Surrogate-model predictions

Compound  Space group  Case  Method  Remark  Result
cubic gallium phosphide  -  Zr_Ga–Lu_Ga pair  surrogate HSE06 hybrid DFT  -  binding energy (positive if they attract) (between neutral defects) 0.12 eV
2H-aluminum nitride  -  Y_Al–Sc_Al pair  surrogate HSE06 hybrid DFT  -  binding energy (positive if they attract) (Sc_Al(0) + Y_Al(+1) → Sc_Al–Y_Al(+1)) 0 eV
2H-tungsten disulfide  P6_3/mmc  Y_W–Al_W pair  surrogate HSE06 hybrid DFT  shallow levels aren't counted  transition level above valence band (-1/-2) 0.73 eV
4H-silicon carbide  -  C_i–Sn_Si pair  estimated HSE06 hybrid DFT  -  binding energy (positive if they attract) (Sn_Si(0) + C_i(-1) → Sn_Si–C_i(-1)) 0.02 eV
cubic gallium arsenide  -  Nb_Ga–Cl_As pair  ML-predicted HSE06 hybrid DFT  shallow levels aren't counted  transition level above valence band (+1/0) 0.94 eV
α-calcium fluoride  -  F_i–Ge_Ca pair  ML-predicted HSE06 hybrid DFT  -  binding energy (positive if they attract) (Ge_Ca(+2) + F_i(0) → Ge_Ca–F_i(+2)) 0.31 eV
zincblende SiGe  -  Mn_Si–Li_Ge pair, ordered alloy  ML-predicted HSE06 hybrid DFT  -  binding energy (positive if they attract) (Li_Ge(-1) + Mn_Si(0) → Li_Ge–Mn_Si(-1)) 1.23 eV
diamond cubic silicon  Fd-3m  Li_i–Fe_i pair  ML-predicted HSE06 hybrid DFT  -  binding energy (positive if they attract) (Fe_i(+1) + Li_i(+1) → Fe_i–Li_i(+2)) -0.25 eV
zircon-type ZrSiO4  -  Ti_Si–Hf_Zr pair  ML-HSE06 hybrid DFT  shallow levels aren't counted  transition level below conduction band (0/-1) 1.49 eV
wurtzite gallium nitride  -  F_i–C_i pair  surrogate HSE06 hybrid DFT  -  binding energy (positive if they attract) (Fermi level at the conduction band's bottom) 0.71 eV
α-quartz silica  -  O_i–B_Si pair  ML-predicted HSE06 hybrid DFT  shallow levels aren't counted  transition level above valence band (+1/0) 1.23 eV
θ-alumina  -  W_Al–Si_O pair  ML-HSE06 hybrid DFT  shallow levels aren't counted  transition level above valence band (+6/+3) 1.05 eV